Properties predicted by machine learning for possibly hypothetical materials (not calculations).

Compound, Symmetry, Method, Atomization energy per atom with SOC [eV atom⁻¹]
Li-Cd-Pd-Pt compound Li3Cd3Pd5Pt4, No. 139, ML-r²SCAN, 3.69
Pd2AgIn2Zn2Al3Ba4, No. 123, ML-r²SCAN, 3.12
Ca-Pt-In-Ga compound Ca2Pt3InGa4, No. 115, ML-r²SCAN, 4.08
Cu-Ag-Zn compound CuAg5Zn6, No. 71, ML-r²SCAN, 2.36
HfZr2TiN4 (hafnium zirconium titanium nitride), No. 227, ML-r²SCAN, 7.07
PtPdSn4Ca4O16, No. 12, ML-r²SCAN, 4.94
Ca5Au2Sn, I4/mcm, ML-r²SCAN, 3.30
Zn-Ga-Al compound Zn2Ga3Al6, No. 166, ML-r²SCAN, 2.89
Pt-Cu-Pb compound Pt6CuPb, No. 225, ML-r²SCAN, 4.65
Ca-Tl-In compound CaTlIn2, No. 139, ML-r²SCAN, 2.45
Mg4Ni2Ag2IrAu3, Fm-3m, ML-r²SCAN, 3.51
Sc2ICl2, No. 12, ML-r²SCAN+rVV10, 4.19
In-Mn-Co-Pt compound InMnCoPt, No. 155, ML-r²SCAN, 4.08
La3Fe4Co2C6, I4/mmm, ML-r²SCAN, 5.69
ONbWMo, No. 216, ML-r²SCAN, 6.38
La6Ge2AsSe3, No. 12, ML-r²SCAN+rVV10, 5.49